1. DyFe4B (P6/mmm, #191): ML-r²SCAN (remark: 4f levels left out) predicted E_gap 0.00 eV
2. AgYRu4Si4 (P4/mmm): ML-r²SCAN incompressibility 174 GPa
3. CaGd2O3(OH)2 (P21, #4): ML-r2SCAN+rVV10, quasi-harmonic to first order mean linear thermal expansion coefficient at room temperature from r2SCAN 11.2 10⁻⁶/K
4. LaNiGe3(001) surface (Cmmm, #65): ML-r²SCAN work function Φ 3.45 eV
5. glassy Bi2O3-PbO-Al2O3 (molar ratio 36:52.9:11): ML-r2SCAN+rVV10 (remark: a learned potential made the glass) formation energy per atom -1.55 eV per atom
6. melt-quenched amorphous Fe51Ni26B23: ML-r²SCAN (remark: a learned potential made the glass) formation energy per atom -0.02 eV per atom
7. PtSe2(0001)/SrTiO3(100) contact: ML-r2SCAN+rVV10 with HSE06 band edges (remark: this method failed a lab check) n-type Schottky barrier height 1.42 eV
8. Na2Y2Al2TeO10 (P21/c), (100) surface: ML-r2SCAN+rVV10 IP 5.39 eV